Machine-learning estimates for known or invented materials.

Formula & Method & Valence band offset ΔE$_{v}$ (positive if lower in the substrate) [eV] \\
\hline
CuAlS$_{2}$(110) [I-42d]/Bi$_{2}$O$_{2}$Te(101) [I4/mmm] interface & ML-r2SCAN+rVV10 with HSE06 band edges & -0.55 \\
PbTe(100) [Fm-3m]/BaAgSb(10-12) [P6$_{3}$/mmc] interface, coincidence cell 3 & ML-r2SCAN+rVV10 with HSE06 band edges & -1.03 \\
CaO(100) [Fm-3m]/LaAlO$_{3}$(110) [Pm-3m] interface & ML-r2SCAN+rVV10 with HSE06 band edges & 1.28 \\
Mg$_{2}$Ge(111) [Fm-3m]/Si(100) [Fd-3m] interface & ML-r2SCAN+rVV10 with HSE06 band edges & 0.20 \\
MgAs$_{4}$(100) [P4$_{1}$2$_{1}$2]/BaSnO$_{3}$(110) [Pm-3m] interface & ML-r2SCAN+rVV10 with HSE06 band edges & 2.61 \\
I4/mcm SrS2(100) on F-43m BeS(110) & ML-r2SCAN+rVV10 with HSE06 band edges & 1.64 \\
Fm-3m CaF2(110) on C2/m Ga2O3(100) & ML-r2SCAN+rVV10 with HSE06 band edges & -2.10 \\
Cu$_{2}$HgGeS$_{4}$(001) [I-42m]/LiNbO$_{2}$(0001) [P6$_{3}$/mmc] interface & ML-r2SCAN+rVV10 with HSE06 band edges & -1.10 \\